{"formula": "(111) MnIr3 surface", "sg": "Pm-3m", "xc": "ML-r2SCAN", "r2SCAN-calculated nitrogen adsorption energy ΔE_N [eV]": -0.74}
{"formula": "MgZn3(CO3)4", "sg": "R32", "xc": "ML-HSE06", "estimated E_gap [eV]": 6.06}
{"formula": "rutile-structured SnO2 (110)–Os (0001) interface", "xc": "ML-r2SCAN+rVV10", "remark": "this method failed a lab check", "reversible work per unit area to separate the interface into two free surfaces [J/m2]": 1.94}
{"formula": "amorphous Sm0.9Ga0.1O1.5 on monolayer MoS2", "xc": "ML-r2SCAN with hybrid band edges", "remark": "a learned potential made the glass; this method failed a lab check; 4f levels left out", "conduction-edge offset (barrier for electrons) [eV]": 3.19}